* Ag₂BaMgO₈V₂ (P3̄), Al_{Mg}: ML-hybrid DFT (HSE06) (remark: further charges may be stable) charge-state transition level (+/0) under the CBM 1.20 eV
* FrSe₃Si (P1̄), P_{Se}: ML-r2SCAN+rVV10 with HSE06 band edges (remark: further charges may be stable) charge-state transition level (+/0) under the CBM 1.70 eV
* P₂Sr (P2₁/c), O_{P}: ML-hybrid DFT (HSE06) (remark: further charges may be stable) charge-state transition level (+/0) under the CBM 1.07 eV
* HgMgTe₂ (R3m), Hg_{Te}: ML-DD-RSH-CAM (remark: further charges may be stable) charge-state transition level (+/0) under the CBM 0.37 eV
* CdCu₂Se₃TeZn (Cm), Li_{Cd}: ML-r2SCAN+rVV10 with HSE06 band edges (remark: further charges may be stable) charge-state transition level (+/0) under the CBM 1.02 eV
* yttrium orthovanadate (Cmcm), Liᵢ: ML-r2SCAN with HSE06 band edges (remark: further charges may be stable) charge-state transition level (+/0) under the CBM 1.03 eV
* CaGe₂MgO₆ (C2/c), Cl_{O}: ML-DD-RSH-CAM (remark: further charges may be stable) charge-state transition level (+/0) under the CBM 1.44 eV
* Mg3(BO3)2 (R-3c), F on O's site: ML-hybrid DFT (HSE06) (remark: further charges may be stable) charge-state transition level (+/0) under the CBM 2.02 eV
* KHfS2F (P21/m), Br on S's site: ML-r2SCAN with HSE06 band edges (remark: further charges may be stable) charge-state transition level (+/0) under the CBM 0.07 eV
* MgSnN2 (I-42d), interstitial H: ML-DD-RSH-CAM (remark: further charges may be stable) charge-state transition level (+/0) under the CBM 0.06 eV
* Cu₂MgS₂Se₂Si (Fmm2), P_{Si}: ML-r2SCAN with HSE06 band edges (remark: further charges may be stable) charge-state transition level (+/0) under the CBM 1.02 eV
* Ca2As2O7 (C2/m), F on O's site: ML-r2SCAN with HSE06 band edges (remark: further charges may be stable) charge-state transition level (+/0) under the CBM 2.32 eV
* GeO2 (C2/c), interstitial O: ML-r2SCAN with HSE06 band edges (remark: further charges may be stable) charge-state transition level (+/0) under the CBM 3.76 eV
* Cu₂HgS₂SiTe₂ (C2), Fe_{Cu}: ML-r2SCAN with HSE06 band edges (remark: further charges may be stable) charge-state transition level (+/0) under the CBM 0.16 eV
* Ba₃F₁₀Hf (Cmcm), S_{F}: ML-hybrid DFT (HSE06) (remark: further charges may be stable) charge-state transition level (+/0) under the CBM 5.26 eV
* scandium tantalate (Pnc2), W_{Ta}: ML-hybrid DFT (HSE06) (remark: further charges may be stable) charge-state transition level (+/0) under the CBM 1.62 eV